Predictions of a model fitted to DFT for known or invented materials

Q: What does ML-r2SCAN give for intermetallic Li2Ag3 (Immm)?
A: The mean interband ε2 from 800 to 2500 nm is 23.2.

Q: What does ML-r2SCAN give for Ca2NiPd3Ge4 (calcium nickel palladium germanide) (P-4m2)?
A: The mean interband ε2 from 800 to 2500 nm is 37.8.

Q: What does ML-r2SCAN give for ZrNbCoNiSi2 (Pmn21)?
A: The mean interband ε2 from 800 to 2500 nm is 34.5.

Task: estimate the ML-r2SCAN result for AsCu2LaSi (Cmcm).
Answer: mean interband ε2 from 800 to 2500 nm 24.1